These calculated values have been blurred a little, so none is exact

- monoclinic HfO2, complex of substitutional W on the Hf site and the Y_Hf substitutional defect at nearest-neighbour separation: approximate HSE06 reaction energy gain for W_Hf(+2) + Y_Hf(-1) → W_Hf–Y_Hf(+1) 0.82 eV